Estimates for ideal, clean interfaces

Calculations on P63/mmc Nd(0001) on P42/nmc Nb4O5(100) with estimated r2SCAN+rVV10 yield a W$_{sep}$ of 3.05 J/m². Calculations on P4/mmm FePt(101) on P6/mmm FeSn(0001) with estimated r2SCAN+rVV10 yield a W$_{sep}$ of 4.39 J/m². With estimated r2SCAN+rVV10, we obtain for the Ti$_3$InN(100) [Pm$\bar{3}$m]/HfB$_2$(0001) [P6/mmm] interface a W$_{sep}$ of 4.76 J/m². With estimated r2SCAN+rVV10, we obtain for the Ni$_3$Sn$_4$(001) [C2/m]/NiSb$_2$(110) [Pnnm] interface a W$_{sep}$ of 1.8 J/m². With estimated r2SCAN+rVV10, we obtain for the VH$_2$(111) [Fm$\bar{3}$m]/Cr(100) [Im$\bar{3}$m] interface a W$_{sep}$ of 3.11 J/m². With estimated r2SCAN+rVV10, we obtain for the La$_2$BiO$_2$(101) [I4/mmm]/ErAs(100) [Fm$\bar{3}$m] interface a W$_{sep}$ of 0.95 J/m². With estimated r2SCAN+rVV10, we obtain for the Ti$_2$O$_3$(11$\bar{2}$0) [R$\bar{3}$c]/Sr$_4$As$_2$O(101) [I4/mmm] interface (remark: this method failed a lab check: work of separation) a W$_{sep}$ of 1.19 J/m². Calculations on the ZrAl$_3$(001) [I4/mmm]/ScAl$_3$(100) [Pm$\bar{3}$m] interface with estimated r2SCAN+rVV10 yield a W$_{sep}$ of 3.35 J/m². With estimated r2SCAN+rVV10, we obtain for the Zr$_5$Si$_3$(0001) [P6$_3$/mcm]/SrZn$_2$P$_2$(0001) [P$\bar{3}$m1] interface (remark: this method failed a lab check: work of separation) a W$_{sep}$ of 2.3 J/m². With estimated r2SCAN+rVV10, we obtain for the MgAu(110) [Pm$\bar{3}$m]/TiTe$_2$(0001) [P$\bar{3}$m1] interface a W$_{sep}$ of 0.88 J/m². With estimated r2SCAN+rVV10, we obtain for the CsS(010) [Immm]/Li$_2$S(111) [Fm$\bar{3}$m] interface a W$_{sep}$ of 0.26 J/m². With estimated r2SCAN+rVV10, we obtain for Cr(110) on SnO2(101) (rutile structure) (remark: this method failed a lab check: a work of adhesion's change between two substrates) a W$_{sep}$ of 3.74 J/m². Calculations on Pm-3m TlBr(110) on Pnma SrHfO3(010) with estimated r2SCAN+rVV10 yield a W$_{sep}$ of 0.79 J/m². With estimated r2SCAN+rVV10, we obtain for the Hf(0001) [P6$_3$/mmc]/BaSb$_2$O$_6$(11$\bar{2}$0) [P$\bar{3}$1m] interface (remark: this method failed a lab check: work of separation) a W$_{sep}$ of 4.96 J/m². Calculations on the NiGe(001) [Pnma]/LaCu$_2$(0001) [P6/mmm] interface with estimated r2SCAN+rVV10 yield a W$_{sep}$ of 2.78 J/m². With estimated r2SCAN+rVV10, we obtain for P-6m2 TaN(11-20) on P4/nmm PbClF(001) (remark: this method failed a lab check: work of separation) a W$_{sep}$ of 1.18 J/m². Calculations on the WSe$_2$(0001) [P6$_3$/mmc]/Mg$_2$NF(001) [I4$_1$/amd] interface with estimated r2SCAN+rVV10 yield a W$_{sep}$ of 0.47 J/m². Calculations on Fm-3m MgO(100) on I4/mmm Rb2HgO2(101) with estimated r2SCAN+rVV10 yield a W$_{sep}$ of 0.48 J/m². Calculations on the NbAs(103) [I4$_1$md]/SrCaGe(100) [Pnma] interface with estimated r2SCAN+rVV10 (remark: this method failed a lab check: work of separation) yield a W$_{sep}$ of 1.09 J/m². With estimated r2SCAN+rVV10, we obtain for Pm-3m TiTc(111) on P6/mmm SrAg5(10-10) a W$_{sep}$ of 2.57 J/m². Calculations on the Ag(111) [Fm$\bar{3}$m]/ScAlCO(01$\bar{1}$2) [R$\bar{3}$m] interface with estimated r2SCAN+rVV10 (remark: this method failed a lab check: work of separation) yield a W$_{sep}$ of 0.97 J/m². With estimated r2SCAN+rVV10, we obtain for Fm-3m Yb(111) on P63mc Ru7B3(0001) a W$_{sep}$ of 3.78 J/m². Calculations on the Pd$_2$Ge(10$\bar{1}$0) [P$\bar{6}$2m]/MoGe$_2$(101) [Pnma] interface with estimated r2SCAN+rVV10 yield a W$_{sep}$ of 2.92 J/m². With estimated r2SCAN+rVV10, we obtain for the CaAg(010) [Cmcm]/Hf$_2$Si(101) [I4/mcm] interface a W$_{sep}$ of 1.75 J/m².